Estimated by a model fitted to DFT

ML-estimated HSE06 predicts that substitutional Y on the Si site and a single Sn atom replacing Si side by side in α-quartz SiO2 (remark: shallow levels aren't counted) has a (+1/0) level measured from the valence band maximum of 1.07 eV.